zinc silicon nitride [Pna2_1, #33], Mg replacing Zn
functional: ML-HSE
remark: further charges may be stable
transition level above valence band (0/-1): 4.81 eV

BaLaAuTeSe2 [Cmcm, #63], vanadium replacing La
functional: ML-HSE
remark: further charges may be stable
transition level above valence band (0/-1): 0.40 eV